ML-r2SCAN with HSE06 band edges gives a titanium dopant on an yttrium site (Ti<sub>Y</sub>) in yttrium zirconate (Y<sub>2</sub>Zr<sub>2</sub>O<sub>7</sub>) (space group C2/m, no. 12) (Δμ at the growth limit of lowest defect ΔH<sub>f</sub>) (remark: further charges may be stable) a formation energy with Fermi level at valence band top (charge 0) of 1.17 eV.